Estimates for ideal, clean interfaces

Compound  Functional  Remark  Work of separation [J/m²]
Cmc21 MoP2(021) on R-3m Y2C(0001)  surrogate r2SCAN+rVV10  -  2.62
ZrS$_2$(0001) covered by In(001)  surrogate r2SCAN+rVV10  this method failed a lab check: work of separation  0.5
Ni(100) covered by Zr$_3$Te(110)  surrogate r2SCAN+rVV10  -  4.38
Cr$_2$AlC(0001) covered by Sb(0001)  surrogate r2SCAN+rVV10  -  2.1